ML-r2SCAN+rVV10 with HSE06 band edges gives a monoclinic Pt₆Si₅(001) contact on trigonal HfS₂(0001) (remark: this method failed a lab check) an electron barrier height of 0.25 eV.
ML-HSE06 + SOC predicts that the In₀.₃₁₂₅Ga₀.₆₈₇₅As₀.₁₂₅Sb₀.₈₇₅/In₀.₂₅Al₀.₆₂₅Ga₀.₁₂₅As₀.₃₁₂₅Sb₀.₆₈₇₅ heterojunction (substrate: GaSb(001)) (remark: this method failed a lab check) has an Ev(In₀.₃₁₂₅Ga₀.₆₈₇₅As₀.₁₂₅Sb₀.₈₇₅) - Ev(In₀.₂₅Al₀.₆₂₅Ga₀.₁₂₅As₀.₃₁₂₅Sb₀.₆₈₇₅) of 0.42 eV.
ML-r2SCAN with HSE06 band edges predicts that La5Si3 on InGaP2(001) (remark: this method failed a lab check) has an electron barrier height of 0.53 eV.
ML-PBEsol+U predicts that Mg₃Ni₂O₁₇Sr₄V₄ (I4/m) (remark: without LO-TO splitting) has a top zone-centre optical mode of 808 cm⁻¹.
ML-r²SCAN predicts that TiZn₃/diamond(001) has an interfacial energy γ of 3.36 J m⁻².
ML-r2SCAN+U predicts that CrI₂·2H₂O (C2/m) has a predicted electronic band gap of 1.23 eV.
ML-HSE06 + SOC predicts that In0.5Al0.5As/In0.3125Al0.6875As0.875Sb0.125 on InP(001) (remark: this method failed a lab check) has an Ec(In₀.₃₁₂₅Al₀.₆₈₇₅As₀.₈₇₅Sb₀.₁₂₅) - Ec(In₀.₅Al₀.₅As) of 0.24 eV.
ML-r2SCAN on a learned potential's paths gives O vacancy diffusion in lanthanum scandate (LaScO₃) (Ibca) (ion charge: -2, path: the easiest) a diffusion barrier of 0.61 eV.
ML-r2SCAN with HSE06's shift gives amorphous Si45Sn43Al12 oxide (remark: a learned potential made the glass; this method failed a lab check) a predicted Tauc gap of 3.65 eV.
ML-r2SCAN+rVV10 gives As₄In₂MgSn (I-42m) a predicted electronic band gap of 0.60 eV.
ML-r2SCAN+rVV10 predicts that a Ti(0001)/Pt₂Si(112) stack (remark: this method failed a lab check) has a work of interfacial separation per unit area of 4.61 J m⁻².
ML-r²SCAN gives ZrO₂ with an Os₃Ni overlayer (remark: a learned potential made the glass; this method failed a lab check) an effective work function of the metal on the dielectric of 4.49 eV.
ML-HSE06 on a learned potential's paths predicts that Gd migration by the vacancy mechanism in GdAlO3 (Pnma) (charge: 3, path: the easiest) has a diffusion barrier of 4.38 eV.
ML-r²SCAN predicts that TiSe/H-terminated diamond(110) has an interfacial energy γ of -0.06 J m⁻².
ML-r2SCAN+rVV10 with HSE06 band edges predicts that P-31m SrSb2O6(11-20) on Pa-3 PtAs2(110) has an Ev(SrSb₂O₆) - Ev(PtAs₂) of -3.20 eV.
ML-r²SCAN predicts that Tm2Mo3Si4 (Amm2) has a rigidity modulus of 108 GPa.